Mn2BiTe (P4/nmm) / ML-HSE06 / estimated Eg: 0.60 eV
cadmium(II) oxalate (C2/c, #15) / ML-GW (G₀W₀@r²SCAN) / estimated Eg: 6.39 eV
ReMn2As12 (C2/c, #15) / ML-GW (G₀W₀@HSE06) / estimated Eg: 0.46 eV
KWSbO6 (P21/c) / ML-DD-RSH-CAM with spin-orbit coupling / estimated Eg: 6.06 eV
Ca6Ac2YNb3N12 (Pmn21, #31) / ML-HSE06 / estimated Eg: 3.00 eV
Mg6Sb3As (P31c, #159) / ML-HSE06 / estimated Eg: 1.01 eV
K2OsI6 (R-3) / ML-HSE06 / estimated Eg: 0.93 eV
Yb2MgIrO6 (C2/m, #12) / ML-HSE06 / estimated Eg: 1.01 eV